formula, space group, theory, remark, result
Ti₂AuPd₂Sc, "P3̄m1, no. 164", ML-r2SCAN, -, shear modulus 36 GPa
"a-Ge–P–Se (11 at.% Ge, 15 at.% P and 74 at.% Se)", -, ML-r2SCAN with HSE06's shift, a learned potential made the glass; this method failed a lab check, predicted Tauc gap 1.6 eV